formula  symmetry  case  theory  remark  result
SnSe  Pnma  V(Se) migration, ion charge: -2, path: the easiest  ML-r2SCAN+rVV10 on a learned potential's paths  -  migration energy 0.65 eV
SrAl4O7  Pnma  -  ML-r²SCAN  -  isotopically pure average lattice thermal conductivity at 300 K (r2SCAN, BTE) 2.25 W/(m K)
Ba2Y2S5(201) surface  Pbam  -  an ML model of the study of adsorption in HSE06+D4 (starting from r2SCAN's structures)  -  adsorption energy of hydrogen from HSE06 with the D4 dispersion correction 0.79 eV
amorphous Si18.2Sc11.4Ta4.8O65.6  -  -  ML-r²SCAN  a learned potential made the glass  formation energy per atom (ΔE_f) -3.14 eV atom⁻¹
Nd3CuGa3  C2/m  -  ML-r²SCAN  -  Drude plasma frequency calculated with r2SCAN 2.09 eV
Cu2AuGeS4  I-42m  V(S) migration, path: the easiest  ML-r2SCAN on a learned potential's paths  -  migration energy 0.83 eV
GaP0.6875As0.3125/MgTe0.125S0.875 heterostructure, (001) orientation, at the in-plane lattice constant of GaAs  -  -  ML-HSE06 + SOC  this method failed a lab check  hole barrier from GaAs0.3125P0.6875 into MgS0.875Te0.125 1.36 eV
In0.8125Ga0.1875As/In0.375Ga0.625As on InP(001)  -  -  ML-HSE06 + SOC  this method failed a lab check  hole barrier from In0.8125Ga0.1875As into In0.375Ga0.625As 0.04 eV